Calculated results with some random noise added

Task: estimate the approximate HSE06 result for the 1NN complex of substitutional F on the O site with Ti on the Hf sublattice in polar orthorhombic HfO2 (space group Pca21).
Answer: energy gain upon F_O(+1) + Ti_Hf(-1) → F_O–Ti_Hf(0) 0.94 eV